# Learned estimates of DFT results for real and hypothetical materials (not first-principles results)

According to ML-r²SCAN, Bi$_{2}$Pt$_{3}$ZnGe$_{4}$ (space group #115) has a cohesive energy with spin-orbit coupling of 3.74 eV/atom.

According to ML-r²SCAN, Ca$_{10}$(SO$_{4}$)$_{6}$Te (space group #62) (T = 300 K) has a four phonon percent of heat carrying phonons scattering of 18.0.

At the ML-r²SCAN level, Be$_{2}$Ge$_{2}$As$_{3}$P (space group #5) shows a hole polaron binding of 3.9 meV.

At the ML-r²SCAN level, Zr2Ta2InPd6Au5 (space group P3m1) shows an interband ε2 (1.5 eV) of 20.9.